formula  space group  system  theory  remark  result
film of Pt(001) on FeSi-structured CoSi(110)  -  -  ML-r2SCAN+rVV10  this method failed a lab check  ideal work of separation (W_sep) 4.27 J/m^2
a-As33S28Zn39  -  -  ML-r2SCAN+rVV10  a learned potential made the glass  formation energy per atom -0.45 eV per atom
BiInSe3  P21/m  (001) surface  ML-r2SCAN+rVV10  -  ionization potential 6.07 eV
Cd4N9Sb3Sn6Zn2  C2/m  -  ML-r2SCAN+rVV10  without LO-TO splitting  highest Γ-point phonon frequency 786 cm^-1
K3O9S3Sb7  P3m1  at 300 K  ML-r²SCAN  -  isotopically pure lattice thermal conductivity 0.78 W/(m K)
Cu5Pd6W  Cmmm  -  ML-r²SCAN  -  bare plasma frequency ω_pl 3.77 eV
Ti5DyC3  C2/m  (010) surface  an ML model of the study of adsorption in HSE06 (starting from r2SCAN's structures)  -  E_ads(N) from HSE06 -2.63 eV
a-ZrO2 with a crystalline PtTa overlayer, interfacial oxygen 7 nm⁻²  -  -  ML-r²SCAN  a learned potential made the glass; this method failed a lab check  effective work function 4.56 eV